Surrogate-model predictions

We ran ML-r²SCAN+rVV10 on the trigonal PdTe2 (0001)/cubic PtAl (100) interface and found that its work of separation (WoS) is 1.37 J m-2.
When the cubic K3AuO (110)/orthorhombic Na2S5 (001) interface is calculated with ML-r²SCAN+rVV10, the work of separation (WoS) is 0.72 J m-2.
We ran ML-r²SCAN+rVV10 on the hexagonal Mo2GaC (10-12)/monoclinic V2O5 (001) interface (remark: this method failed a lab check: work of separation) and found that its work of separation (WoS) is 1.73 J m-2.
When the tetragonal TiGa3 (001)/tetragonal Ba2ZrS4 (001) interface is calculated with ML-r²SCAN+rVV10 (remark: this method failed a lab check: work of separation), the work of separation (WoS) is 1.05 J m-2.
We ran ML-r²SCAN+rVV10 on the tetragonal Nb5Se4 (100)/rhombohedral Sb2TeSe2 (0001) interface (remark: this method failed a lab check: work of separation) and found that its work of separation (WoS) is 0.2 J m-2.
When the orthorhombic Cu3Ge (100)/cubic PtSn2 (111) interface is calculated with ML-r²SCAN+rVV10, the work of separation (WoS) is 1.49 J m-2.
When P63/mmc Zr(0001) on Pm-3m NbIr3(100) is calculated with ML-r²SCAN+rVV10, the work of separation (WoS) is 6.2 J m-2.
When the orthorhombic Sr3P4 (110)/tetragonal PbTiO3 (100) interface is calculated with ML-r²SCAN+rVV10, the work of separation (WoS) is 1.23 J m-2.
When the hexagonal NbN (10-11)/cubic LaAlO3 (110) interface is calculated with ML-r²SCAN+rVV10 (remark: this method failed a lab check: work of separation), the work of separation (WoS) is 2.63 J m-2.
We ran ML-r²SCAN+rVV10 on the trigonal MgAl2C2 (0001)/tetragonal MgGeP2 (100) interface and found that its work of separation (WoS) is 1.27 J m-2.
We ran ML-r²SCAN+rVV10 on the tetragonal Hf5Te4 (110)/cubic Cu (110) interface and found that its work of separation (WoS) is 1.97 J m-2.
We ran ML-r²SCAN+rVV10 on the cubic YSe (100)/tetragonal NdSF (001) interface (remark: this method failed a lab check: work of separation) and found that its work of separation (WoS) is 1.47 J m-2.